ML estimates for known or invented materials:

Formula	Space group	Method	Estimated energy gap [eV]
CeGaNiPt4	#160	ML-r2SCAN meta-GGA	0.00
K2Ti2O5	#12	ML-r2SCAN meta-GGA	3.86
Ca2MgBiN	#160	ML-r2SCAN meta-GGA	0.62
GaSiAsSe	#2	ML-r2SCAN meta-GGA	1.32
Li2La10Ti2Bi3O8	#1	ML-r2SCAN meta-GGA	0.00
Ni2Sb8Pd5Pt15	Fmmm	ML-r2SCAN meta-GGA	0.00
BaP15	P-1	ML-r2SCAN+rVV10	0.00
La2Ir4ZnP3	P-4m2	ML-r2SCAN meta-GGA	0.00
HfAu4Al3	#115	ML-r2SCAN meta-GGA	0.00
Li2CrUSe4	#10	ML-r2SCAN meta-GGA	0.00
LaAuSn2	#11	ML-r2SCAN meta-GGA	0.00
C6H2PO2F5	P21	ML-r2SCAN+rVV10	4.12
PdAu5Zn2	#55	ML-r2SCAN meta-GGA	0.00
CaIn5O8	#60	ML-r2SCAN meta-GGA	0.00
K2Mg2Nb4O13	C2/m	ML-r2SCAN meta-GGA	3.62
Li5AlTe4	#11	ML-r2SCAN meta-GGA	2.42